Estimated by a model fitted to DFT

| crystal | functional | remark | result |
|---|---|---|---|
| Hf3AlN(001) (Cmcm) on La(0001) (P6_3/mmc) | ML-predicted r²SCAN+rVV10 | - | work of separation per unit area 2.36 J/m2 |
| Cu3Au(111)/TiSi2(111) (C54 type) interface | ML-predicted r²SCAN+rVV10 | this method has passed no lab check, and failed one on pairs that react | interface separation energy 2.56 J/m2 |
| P4/mmm CuAu(001) on I-42d ZnSnP2(100) | ML-predicted r²SCAN+rVV10 | this method failed a lab check: work of separation | work of separation per unit area 2.12 J/m2 |
| Pm-3m SrTl(111) on Pm-3n V3Ge(111) | ML-predicted r²SCAN+rVV10 | - | work of separation per unit area 2.14 J/m2 |
| NiSi(001) (Pnma) on RbSmO2(10-14) (R-3m) | ML-predicted r²SCAN+rVV10 | this method failed a lab check: work of separation | work of separation per unit area 1.21 J/m2 |
| P63/mmc Ru(10-11) on Fm-3m KBr(100) | ML-predicted r²SCAN+rVV10 | this method failed a lab check: work of separation | work of separation per unit area 0.67 J/m2 |
| W2B(101) (I4/mcm) on TbHg(100) (Pm-3m) | ML-predicted r²SCAN+rVV10 | - | work of separation per unit area 3.83 J/m2 |
| Cmcm Y3Ge4(001) on Fm-3m Ac(111) | ML-predicted r²SCAN+rVV10 | - | work of separation per unit area 1.91 J/m2 |
| Cu3Au(111)/thortveitite-type Y2Si2O7(111) interface | ML-predicted r²SCAN+rVV10 | this method failed a lab check: a work of adhesion's change between two substrates | interface separation energy 0.81 J/m2 |
| Pd(100) (Fm-3m) on Rh(100) (Fm-3m) | ML-predicted r²SCAN+rVV10 | - | work of separation per unit area 5.14 J/m2 |
| FePt(001) (P4/mmm) on CaSnO3(010) (Pnma) | ML-predicted r²SCAN+rVV10 | this method failed a lab check: work of separation | work of separation per unit area 2.52 J/m2 |
| Sr(0001) (P6_3/mmc) on FeNi3(111) (Pm-3m) | ML-predicted r²SCAN+rVV10 | - | work of separation per unit area 2.35 J/m2 |
| TbTe(100) (Fm-3m) on PbF4(001) (I4/mmm) | ML-predicted r²SCAN+rVV10 | this method failed a lab check: work of separation | work of separation per unit area 5.09 J/m2 |
| Nb(111) (Im-3m) on Zr3Al3C5(0001) (P6_3/mmc) | ML-predicted r²SCAN+rVV10 | - | work of separation per unit area 3 J/m2 |
| FeNi3(111) (Pm-3m) on Ca2ZnN2(001) (I4/mmm) | ML-predicted r²SCAN+rVV10 | this method failed a lab check: work of separation | work of separation per unit area 1.09 J/m2 |
| LaH2(111) (Fm-3m) on Ba2ZnN2(101) (I4/mmm) | ML-predicted r²SCAN+rVV10 | this method failed a lab check: work of separation | work of separation per unit area 1 J/m2 |
| KErTe2(10-11) (R-3m) on BaMg2Sb2(0001) (P-3m1) | ML-predicted r²SCAN+rVV10 | - | work of separation per unit area 0.39 J/m2 |
| TaB(001) (Cmcm) on KLaS2(10-14) (R-3m) | ML-predicted r²SCAN+rVV10 | this method failed a lab check: work of separation | work of separation per unit area 1.79 J/m2 |
| Zr5Al3C(0001) (P6_3/mcm) on Y5Ge3(0001) (P6_3/mcm) | ML-predicted r²SCAN+rVV10 | - | work of separation per unit area 3.56 J/m2 |
| Ti5Te4(110) (I4/m) on ScGe2(001) (Cmcm) | ML-predicted r²SCAN+rVV10 | - | work of separation per unit area 1.36 J/m2 |
| Zr2Si(001) (I4/mcm) on NbO(100) (Pm-3m) | ML-predicted r²SCAN+rVV10 | - | work of separation per unit area 4.3 J/m2 |
| Al(100) (Fm-3m) on CdCl2(0001) (R-3m) | ML-predicted r²SCAN+rVV10 | this method failed a lab check: work of separation | work of separation per unit area 0.24 J/m2 |
| HfN(100) (Fm-3m) on RbCaF3(100) (Pm-3m) | ML-predicted r²SCAN+rVV10 | this method failed a lab check: work of separation | work of separation per unit area 1.49 J/m2 |
| Ag(111) (Fm-3m) on Ni3Ge(100) (Pm-3m) | ML-predicted r²SCAN+rVV10 | - | work of separation per unit area 3.34 J/m2 |
| Nb3Au(110) (Pm-3n) on MgPd(110) (Pm-3m) | ML-predicted r²SCAN+rVV10 | - | work of separation per unit area 2.99 J/m2 |
| NiSb(10-11) (P6_3/mmc) on BaSrTi2O6(110) (I4mm) [perovskite (100)] | ML-predicted r²SCAN+rVV10 | this method failed a lab check: work of separation | work of separation per unit area 1.54 J/m2 |
| Fm-3m YSe(100) on I-42d AgAlSe2(101) | ML-predicted r²SCAN+rVV10 | this method failed a lab check: work of separation | work of separation per unit area 0.88 J/m2 |
| Cd(10-10) (P6_3/mmc) on TiGe2(111) (Fddd) | ML-predicted r²SCAN+rVV10 | - | work of separation per unit area 1.13 J/m2 |
| C2/m TaSb2(20-1) on I4/mmm Cs2HgO2(110) | ML-predicted r²SCAN+rVV10 | this method failed a lab check: work of separation | work of separation per unit area 0.42 J/m2 |
| WC(10-10) (P-6m2) on Ni5Ge3(100) (C2) | ML-predicted r²SCAN+rVV10 | - | work of separation per unit area 4.15 J/m2 |
| BaCu2S2(101) (Pnma) on Pr2O3(01-11) (P-3m1) | ML-predicted r²SCAN+rVV10 | - | work of separation per unit area 1.24 J/m2 |
| V(110)/GeO2(0001) (quartz type) interface | ML-predicted r²SCAN+rVV10 | this method failed a lab check: a work of adhesion's change between two substrates | interface separation energy 2.9 J/m2 |